Estimates, from a fitted model

Sr3Bi2TeO9 (P-3c1) is known to have a room-temperature ML-estimated lattice constant c of 10.08 Å.
tetragonal NaC₀.₈Si₀.₂ [I4₁/acd, No. 142]? ML-estimated c-axis lattice constant is 14.90 Å.
Properties of rhombohedral rubidium cadmium nickel fluoride (Rb₄CdNi₃F₁₂) (R3̄m, No. 166)
ML-estimated unit-cell parameter c: 1.742 nm